# Learned estimates of DFT results for possibly hypothetical materials

Crystal, Functional, Remark, Conduction band offset (second layer relative to the first layer) [eV]
"β-Ga1.5Al0.5O3/β-Al0.5In0.25Ga1.25O3 heterojunction, (010) orientation, at the in-plane lattice constant of β-AlIn0.25Ga0.75O3", an ML model of a dielectric-dependent hybrid with spin–orbit coupling, this method failed a lab check, -0.28